Surrogate-model predictions

hexagonal Mo2GaC(10-12)/tetragonal zinc fluoride (100) interface by estimated r²SCAN+rVV10 (remark: this method failed a lab check: work of separation) → work of separation per unit area 1.17 J m⁻²
P-3m1 Ag2F(01-11) on P-3m1 CaZn2P2(10-11) by estimated r²SCAN+rVV10 (remark: this method failed a lab check: work of separation) → work of separation per unit area 1.11 J m⁻²
Fm-3m Al(110) on P-43m Cu3TaTe4(110) by estimated r²SCAN+rVV10 (remark: this method failed a lab check: work of separation) → work of separation per unit area 0.75 J m⁻²
rhombohedral HgIn(01-12)/hexagonal strontium(0001) interface by estimated r²SCAN+rVV10 → work of separation per unit area 1.64 J m⁻²